Machine-learning estimates, not calculations

compound & functional & remark & work of separation [J/m²] \\
\hline
Pnma YF3(010) on P4/nmm SrHBr(001) & estimated r2SCAN+rVV10 & - & 0.32 \\
V$_{3}$Ge (110) [Pm$\bar{3}$n]/lanthanum indate (100) [Pnma] junction & estimated r2SCAN+rVV10 & this method failed a lab check: work of separation & 3.13 \\
gold (110) [Fm$\bar{3}$m]/zinc chromite (100) [Fd$\bar{3}$m] junction & estimated r2SCAN+rVV10 & this method failed a lab check: work of separation & 1.38 \\
PtCoO$_{2}$ (0001) [R$\bar{3}$m]/strontium orthovanadate (01$\bar{1}$2) [R$\bar{3}$m] junction & estimated r2SCAN+rVV10 & this method failed a lab check: work of separation & 1.68 \\
chromium nitride (100) [Fm$\bar{3}$m]/Sr$_{3}$Sn$_{2}$O$_{7}$ (100) [Cmcm] junction & estimated r2SCAN+rVV10 & - & 1.22 \\
Pd$_{3}$B (001) [Pnma]/hafnium disulfide (0001) [P$\bar{3}$m1] junction & estimated r2SCAN+rVV10 & this method failed a lab check: work of separation & 0.85 \\
iridium (111) on orthorhombic perovskite-type sodium tantalate (001) & estimated r2SCAN+rVV10 & this method failed a lab check: a work of adhesion's change between two substrates & 1.03 \\
Fm-3m SrSe(100) on F-43m ScAuSn(100) & estimated r2SCAN+rVV10 & - & 1.19 \\
cobalt (111) [Fm$\bar{3}$m]/B$_{13}$C$_{2}$ (0001) [R$\bar{3}$m] junction & estimated r2SCAN+rVV10 & - & 4.11 \\
bismuth (0001) on delafossite-type PtCoO$_{2}$ (11$\bar{2}$0) & estimated r2SCAN+rVV10 & this method has passed no lab check, and failed one on pairs that react & 1.2 \\
gallium (001) [Cmce]/cobalt (0001) [P6$_{3}$/mmc] junction & estimated r2SCAN+rVV10 & - & 3 \\
HgIn (01$\bar{1}$2) [R$\bar{3}$m]/Ni$_{3}$Ge (100) [Pm$\bar{3}$m] junction & estimated r2SCAN+rVV10 & - & 3.04 \\
Pm-3m RuAl(100) on P63mc GaN(10-10) & estimated r2SCAN+rVV10 & this method failed a lab check: work of separation & 3.04 \\
Sc$_{5}$Ge$_{3}$ (10$\bar{1}$0) [P6$_{3}$/mcm]/La$_{2}$GeI$_{2}$ (0001) [R$\bar{3}$m] junction & estimated r2SCAN+rVV10 & this method failed a lab check: work of separation & 0.75 \\
PdCu$_{3}$ (100) [Pm$\bar{3}$m]/LiPd (10$\bar{1}$1) [P$\bar{6}$m2] junction & estimated r2SCAN+rVV10 & - & 3.02 \\
TiRu (100) [Pm$\bar{3}$m]/RbSmSe$_{2}$ (0001) [R$\bar{3}$m] junction & estimated r2SCAN+rVV10 & this method failed a lab check: work of separation & 0.56 \\
Nb$_{3}$B$_{4}$ (001) [Immm]/thulium (0001) [P6$_{3}$/mmc] junction & estimated r2SCAN+rVV10 & - & 3.64 \\
silica (001) [P4$_{1}$2$_{1}$2]/scandium niobate (010) [P2/c] junction & estimated r2SCAN+rVV10 & - & 2.7 \\
Pm-3m HfRu(110) on P41212 TeO2(101) & estimated r2SCAN+rVV10 & this method failed a lab check: work of separation & 2.84 \\
zirconium monosilicide (001) [Cmcm]/yttrium oxyfluoride (01$\bar{1}$2) [R$\bar{3}$m] junction & estimated r2SCAN+rVV10 & this method failed a lab check: work of separation & 1.17 \\
TmAu (111) [Pm$\bar{3}$m]/hafnium disilicide (010) [Cmcm] junction & estimated r2SCAN+rVV10 & - & 2.82 \\
Ir$_{3}$Si$_{4}$ (100) [Pnma]/yttrium disilicate (110) [C2/m] junction & estimated r2SCAN+rVV10 & this method failed a lab check: work of separation & 1.3 \\
chromium aluminum carbide (0001) [P6$_{3}$/mmc]/scandium aluminate (110) [Pnma] junction & estimated r2SCAN+rVV10 & this method failed a lab check: work of separation & 2.02 \\
R-3m MoB2(10-11) on R-3m KTbS2(10-14) & estimated r2SCAN+rVV10 & this method failed a lab check: work of separation & 1.54 \\
beryllium oxide (0001)A [P6$_{3}$mc]/ZnPdF$_{6}$ (01$\bar{1}$2) [R$\bar{3}$] junction & estimated r2SCAN+rVV10 & - & 1.47 \\
nickel nitride (0001) [P6$_{3}$22]/indium monoselenide (0001) [P$\bar{6}$m2] junction & estimated r2SCAN+rVV10 & this method failed a lab check: work of separation & 1.23 \\
P42/mnm Bi2MgO6(100) on R-3m B(01-12) & estimated r2SCAN+rVV10 & - & 4.78 \\
copper niobium selenide (110) [P$\bar{4}$3m]/silver chloride (100) [Fm$\bar{3}$m] junction & estimated r2SCAN+rVV10 & - & 0.59 \\
Fd-3m LuRh2(100) on Pm-3n W(111) & estimated r2SCAN+rVV10 & - & 5.29 \\
Fdd2 Y3Ge5(001) on Fm-3m NiSi2(110) & estimated r2SCAN+rVV10 & - & 1.65 \\
ditantalum silicide (211) [I4/mcm]/calcium (111) [Fm$\bar{3}$m] junction & estimated r2SCAN+rVV10 & - & 2.23 \\
tantalum disilicide (0001) [P6$_{4}$22]/Hf$_{5}$Al$_{3}$N (0001) [P6$_{3}$/mcm] junction & estimated r2SCAN+rVV10 & - & 3.83 \\